Estimates for ideal, clean interfaces

formula & method & remark & result \\
\hline
I4/mcm Zr2Ni(110) on P-421m BaTe3(100) & ML-estimated r²SCAN+rVV10 & this method failed a lab check: work of separation & work of interfacial separation 3.03 J/m^2 \\
I-42m V3S(110) on P63mc PbI2(0001) [4H polytype] & ML-estimated r²SCAN+rVV10 & this method failed a lab check: work of separation & work of interfacial separation 0.72 J/m^2 \\
TiRe(110)/Ba$_{3}$SnO(110) & ML-estimated r²SCAN+rVV10 & - & work of interfacial separation 1.64 J/m^2 \\
Sr$_{2}$Nb$_{5}$O$_{9}$(001)/CdBr$_{2}$(0001) [4H polytype] & ML-estimated r²SCAN+rVV10 & this method failed a lab check: work of separation & work of interfacial separation 0.81 J/m^2 \\
K$_{2}$Se$_{3}$(010)/BaSe(100) & ML-estimated r²SCAN+rVV10 & - & work of interfacial separation 0.38 J/m^2 \\
Al(111) deposited on VC(001) & ML-estimated r²SCAN+rVV10 & this method has passed no lab check, and failed one on pairs that react & work of separation (WoS) 1.79 J/m^2 \\
Ir(001) deposited on LiCl(001) & ML-estimated r²SCAN+rVV10 & this method failed a lab check: a work of adhesion's change between two substrates & work of separation (WoS) 0.49 J/m^2 \\
Pm-3m VTc(100) on I41/amd Sn(100) & ML-estimated r²SCAN+rVV10 & - & work of interfacial separation 3.84 J/m^2 \\
Be(10$\bar{1}$0)/SnO$_{2}$(100) & ML-estimated r²SCAN+rVV10 & this method failed a lab check: work of separation & work of interfacial separation 2.33 J/m^2 \\
cubic CuI(110)/Pb$_{2}$OClF(001) & ML-estimated r²SCAN+rVV10 & - & work of interfacial separation 0.32 J/m^2 \\
P6/mmm YCo5(0001) on P63/mmc MnSb(10-10) & ML-estimated r²SCAN+rVV10 & - & work of interfacial separation 2.77 J/m^2 \\
Pd$_{2}$B(101)/YH$_{2}$(110) & ML-estimated r²SCAN+rVV10 & - & work of interfacial separation 2.75 J/m^2 \\
TiAl(001)/OsP$_{2}$(101) & ML-estimated r²SCAN+rVV10 & this method failed a lab check: work of separation & work of interfacial separation 4.76 J/m^2 \\
Na(110) on S-ended Ti2SC(0001) (211 MAX structure) & ML-estimated r²SCAN+rVV10 & this method has passed no lab check, and failed one on pairs that react & work of separation (WoS) 1.7 J/m^2 \\
ThSiO$_{4}$(110)/Cu$_{3}$PSe$_{4}$(110) & ML-estimated r²SCAN+rVV10 & - & work of interfacial separation 0.55 J/m^2 \\
Rh$_{2}$P(110)/NaScO$_{2}$(10$\bar{1}$4) & ML-estimated r²SCAN+rVV10 & this method failed a lab check: work of separation & work of interfacial separation 0.65 J/m^2 \\